formula	space group	method	remark	predicted band gap [eV]
RaCdSiO4	P-1	ML-HSE06	-	4.15
Na2TaNbO6	Pnma	ML-GW (G0W0 from r2SCAN)	-	4.42
BaCa2As2	Fddd, orthorhombic	ML-HSE06	-	1.75
C22H14N8O14	P-1	ML-DD-r2SCANH with spin-orbit coupling	-	4.24
Na9Al3GaSi4Ag3O20	C2/c, monoclinic	ML-HSE06	-	3.65
Li4In4Ge2S3O9	Cc, monoclinic	ML-HSE06	-	2.98
KGdCuWO6	P21	ML-G0W0 with spin-orbit coupling	-	3.02
Sr3PbO4	P3, trigonal	ML-DD-r2SCANH with spin-orbit coupling	-	3.89
BaSrCaPuO6	Ccce, orthorhombic	ML-HSE06	-	2.69
H31C28Se3N15	Cm, monoclinic	ML-HSE06	-	3.10
H24C31S6O6	C2/c, monoclinic	ML-HSE06	-	2.41
LiErHfSe4	P4122, tetragonal	ML-HSE06	4f levels left out	1.95